Estimates for ideal, clean interfaces

estimated r2SCAN+rVV10 gives Hf₂Ge (101) on top of Sr₃SnO (100) a work of separation of 1.63 J/m². estimated r2SCAN+rVV10 predicts that rhodium (110) on top of calcium molybdate (101) (remark: this method failed a lab check: work of separation) has a work of separation of 1.1 J/m². estimated r2SCAN+rVV10 predicts that tantalum diboride (0001) on top of Zr₅Al₃C (0001) has a work of separation of 4.68 J/m². estimated r2SCAN+rVV10 predicts that NbRu (110) on top of tungsten carbide (101̄1) has a work of separation of 5.29 J/m².